compound, symmetry, system, method, remark, result
Ba2SrWN4, Pmn21, -, ML-r2SCAN, -, static dielectric constant 12
YS2, "I4/mmm, No. 139", -, ML-r2SCAN, -, mean linear thermal expansion at 300 K 17 ppm/K
(H3O)NO3, "Pna2_1, No. 33", "(100)-oriented surface, from the bulk band edges", ML-r2SCAN, -, ionization energy 7.9 eV
a-Ga10As9S81, -, -, ML-r2SCAN+D3, a learned potential made the glass, formation energy -0.1 eV/atom